Machine-learning estimates, not calculations

According to ML-predicted HSE06, a complex of a Cu interstitial and interstitial N in c-Si (remark: shallow levels aren't counted) has a E(+1/0) − E_VBM of 0.14 eV.

At the ML-HSE06 level, the Sn_Ga-H_i complex in zinc-blende GaP in F-43m (remark: shallow levels aren't counted) shows a transition level above valence band (+2/0) of 0.71 eV.

At the surrogate r2SCAN level, Y on Cd moving with a neighbouring V_Cd in the -1 charge state in zinc-blende CdTe shows a migration barrier of 1.29 eV.

According to surrogate HSE06, the Al monovacancy with the Sn_Al substitutional defect as its nearest neighbour in wurtzite AlN has a defect-pair binding energy for Sn_Al(+1) + v_Al(0) → Sn_Al–v_Al(+1) of 0.37 eV.

According to estimated HSE06, P substituting for In next to Al occupying one Zn site in crystalline InGaZnO4, with Ga and Zn ordered in rows (remark: shallow levels aren't counted) has a transition level above valence band (+3/+1) of 2.53 eV.

According to ML-predicted HSE06, a nearest-neighbor pair of a Li_i interstitial and a V_Ga vacancy in β-Ga2O3 has a binding energy at E_F = the conduction band's bottom of 2.84 eV.

At the ML-predicted HSE06 level, substitutional zirconium on the aluminum sublattice beside substitutional beryllium on the lanthanum sublattice in rhombohedral perovskite LaAlO3 (remark: shallow levels aren't counted) shows a transition level above valence band (+3/+2) of 0.09 eV.

According to ML-predicted HSE06, Cu on Si's site next to interstitial O in HfSiO4 in I41/amd has an association energy for Cu_Si(0) + O_i(+1) → Cu_Si–O_i(+1) of 1.54 eV.

According to ML-estimated r2SCAN, Si(i) in charge state -2 in zinc-blende BAs has an activation energy for migration of 1.47 eV.

At the ML-predicted HSE06 level, a single Si atom replacing O as a nearest neighbour of the O_i defect in monoclinic ZrO2 (remark: shallow levels aren't counted) shows a thermodynamic charge transition level (+4/+2) from the valence band of 2.59 eV.

According to surrogate HSE06, Li on the Al sublattice with As at a site normally held by O as its nearest neighbour in α-Al2O3 has a pair binding energy at total charge 0 of 2.82 eV.

According to ML-predicted HSE06, Br at a S site paired with Ge at a Mo site in bulk 2H-MoS2 has an energy lowering upon pairing, Br_S(+1) + Ge_Mo(-1) → Br_S–Ge_Mo(0) of 0.59 eV.

At the ML-predicted HSE06 level, Pd on the C sublattice paired with one Co atom in an interstitial position at nearest-neighbour distance in 4H-SiC shows a defect-pair binding energy for Pd_C(0) + Co_i(+1) → Pd_C–Co_i(+1) of 1.02 eV.

At the ML-HSE06 level, a nearest-neighbor pair of nitrogen substituting for oxygen and a beryllium atom occupying an indium site in bixbyite In2O3 shows a binding energy (positive if they attract) (between neutral defects) of 1.45 eV.

According to surrogate HSE06, a complex of a N atom occupying a C site and a N_i interstitial in diamond (remark: shallow levels aren't counted) has a transition level above valence band (0/-1) of 4.9 eV.

According to ML-estimated HSE06, Se at an O site beside a Ba atom occupying a Hf site in monoclinic HfO2 in P21/c has a binding energy for all-neutral constituents of 2.68 eV.

According to estimated HSE06, S substituting for N paired with interstitial K in wurtzite GaN in P63mc has a binding energy in the neutral charge state of -0.45 eV.

At the ML-HSE06 level, Nb occupying one Be site directly beside a vacant Be site in wurtzite BeO (remark: shallow levels aren't counted) shows a thermodynamic 0/-1 level above the valence band of 4.76 eV.

According to ML-estimated HSE06, Zr in place of one Si atom beside a Nb_Si substitution in α-quartz SiO2 in P3221 has a binding energy (positive if they attract) (Fermi level at the valence band's top) of 0.13 eV.

At the estimated HSE06 level, interstitial Be next to interstitial Fe in orthorhombic Si2N2O shows a charge-conserving binding energy for Be_i(+2) + Fe_i(+1) → Be_i–Fe_i(+3) of -1.27 eV.

At the ML-predicted HSE06 level, the Be_Zr-Mn_i pair in Hf0.5Zr0.5O2 in hafnia's polar orthorhombic form, with Hf and Zr in alternate (001) planes (remark: shallow levels aren't counted) shows a thermodynamic charge transition level (0/-1) from the valence band of 3.45 eV.

According to ML-predicted HSE06, a single Mn interstitial with an interstitial Cu atom as its nearest neighbour in bixbyite Y2O3 has a binding energy (positive if they attract) (Cu_i(+2) + Mn_i(+2) → Cu_i–Mn_i(+4)) of -0.8 eV.

According to estimated HSE06, a nearest-neighbor pair of a Mg atom occupying a Sn site and Ba in place of one Sn atom in romarchite (SnO) has a binding energy (positive if they attract) (Ba_Sn(0) + Mg_Sn(0) → Ba_Sn–Mg_Sn(0)) of 0.22 eV.

According to estimated HSE06, the nearest-neighbour pair of substitutional S on the N site and the V_N defect in β-Si3N4 in P63/m has a complex binding energy for total charge -2 of 1.87 eV.